{"compound": "Ca3Ge9PN13", "space_group": "P4/mbm", "method": "ML-r2SCAN shifted to the HSE06 gap", "optical birefringence (λ → ∞)": 0.0232}
{"compound": "FrSeO2Br", "space_group": "P2_1/m", "method": "ML-r2SCAN+rVV10 shifted to the HSE06 gap", "optical birefringence (λ → ∞)": 0.46}
{"compound": "La3Br4Cl2F3", "space_group": "P6_3/mmc", "method": "ML-r2SCAN+rVV10 shifted to the HSE06 gap", "optical birefringence (λ → ∞)": 0.032}
{"compound": "BaThCl6", "space_group": "R-3m", "method": "ML-r2SCAN+rVV10 shifted to the HSE06 gap", "optical birefringence (λ → ∞)": 0.032}
{"compound": "V2Mn2CrO6", "space_group": "R3m", "method": "ML-r2SCAN+U shifted to the HSE06 gap", "optical birefringence (λ → ∞)": 0.074}
{"compound": "NaAuS2", "space_group": "C2/m", "method": "ML-r2SCAN+rVV10 shifted to the HSE06 gap", "optical birefringence (λ → ∞)": 0.92}
{"compound": "Sr2Ca2Ru2SO12", "space_group": "P-1", "method": "ML-r2SCAN shifted to the HSE06 gap", "optical birefringence (λ → ∞)": 0.30}
{"compound": "BiO2", "space_group": "C2/m", "method": "ML-r2SCAN+U shifted to the HSE06 gap", "optical birefringence (λ → ∞)": 0.204}
{"compound": "C13H11BrN2O3Se", "space_group": "P21", "method": "ML-r2SCAN+rVV10 shifted to the HSE06 gap", "optical birefringence (λ → ∞)": 0.28}
{"compound": "NaLaTa4O12", "space_group": "I4/mmm", "method": "ML-r2SCAN shifted to the HSE06 gap", "optical birefringence (λ → ∞)": 0.0174}
{"compound": "ZnO(OH)", "space_group": "P21/c", "method": "ML-r2SCAN+U shifted to the HSE06 gap", "optical birefringence (λ → ∞)": 0.068}
{"compound": "Ca4PCl5", "space_group": "Pmma", "method": "ML-r2SCAN+rVV10 shifted to the HSE06 gap", "optical birefringence (λ → ∞)": 0.050}
{"compound": "AgHfWO5F", "space_group": "Ima2", "method": "ML-r2SCAN shifted to the HSE06 gap", "optical birefringence (λ → ∞)": 0.070}
{"compound": "C6H7ClO4", "space_group": "P-1", "method": "ML-r2SCAN+rVV10 shifted to the HSE06 gap", "optical birefringence (λ → ∞)": 0.220}
{"compound": "C13H11F6N4P", "space_group": "P2_1/m", "method": "ML-r2SCAN+rVV10 shifted to the HSE06 gap", "optical birefringence (λ → ∞)": 0.36}
{"compound": "C5H6N2OMo", "space_group": "P2_1/c", "method": "ML-r2SCAN+rVV10 shifted to the HSE06 gap", "optical birefringence (λ → ∞)": 0.227}
{"compound": "KRbCdPt2O6", "space_group": "P-1", "method": "ML-r2SCAN shifted to the HSE06 gap", "optical birefringence (λ → ∞)": 0.29}
{"compound": "NaYCoWO6", "space_group": "P2_1", "method": "ML-r2SCAN+U shifted to the HSE06 gap", "optical birefringence (λ → ∞)": 0.060}
{"compound": "Rb3Li3Bi2", "space_group": "P3m1", "method": "ML-r2SCAN+rVV10 shifted to the HSE06 gap", "optical birefringence (λ → ∞)": 0.092}
{"compound": "Rb2CaMgSb2", "space_group": "Ibam", "method": "ML-r2SCAN+rVV10 shifted to the HSE06 gap", "optical birefringence (λ → ∞)": 0.078}
{"compound": "Ni4VN4", "space_group": "P-1", "method": "ML-r2SCAN shifted to the HSE06 gap", "optical birefringence (λ → ∞)": 0.48}
{"compound": "BaGa4Se7", "space_group": "Pc", "method": "ML-r2SCAN+rVV10 shifted to the HSE06 gap", "optical birefringence (λ → ∞)": 0.056}
{"compound": "RbBiO2", "space_group": "R-3m", "method": "ML-r2SCAN shifted to the HSE06 gap", "optical birefringence (λ → ∞)": 0.184}
{"compound": "C14H14Se2", "space_group": "P2_1", "method": "ML-r2SCAN+rVV10 shifted to the HSE06 gap", "optical birefringence (λ → ∞)": 0.215}
{"compound": "Cs2HfAg2Po4", "space_group": "C222", "method": "ML-r2SCAN+rVV10 shifted to the HSE06 gap", "optical birefringence (λ → ∞)": 0.044}
{"compound": "C25H32F6TeO2PRu", "space_group": "P1", "method": "ML-r2SCAN+rVV10 shifted to the HSE06 gap", "optical birefringence (λ → ∞)": 0.093}
{"compound": "BaSr5Te6", "space_group": "C2/m", "method": "ML-r2SCAN+rVV10 shifted to the HSE06 gap", "optical birefringence (λ → ∞)": 0.0011}
{"compound": "Li2AgYBr6", "space_group": "C2", "method": "ML-r2SCAN+rVV10 shifted to the HSE06 gap", "optical birefringence (λ → ∞)": 0.0192}
{"compound": "CsNaHg4Br10", "space_group": "P2/m", "method": "ML-r2SCAN+rVV10 shifted to the HSE06 gap", "optical birefringence (λ → ∞)": 0.191}
{"compound": "LiNd6O4(AlO3)3F2", "space_group": "C2/c", "method": "ML-r2SCAN shifted to the HSE06 gap", "optical birefringence (λ → ∞)": 0.0253}
{"compound": "Rb2BeAsH", "space_group": "P21/m", "method": "ML-r2SCAN+rVV10 shifted to the HSE06 gap", "optical birefringence (λ → ∞)": 0.32}
{"compound": "Bi6MgNb3O18", "space_group": "P1", "method": "ML-r2SCAN shifted to the HSE06 gap", "optical birefringence (λ → ∞)": 0.204}